Neural-network predictions for materials that may not exist (not simulated directly):

Within ML-r2SCAN, Li2CaOs2O7 (I4/mmm) is found to have a predicted band gap of 0.66 eV.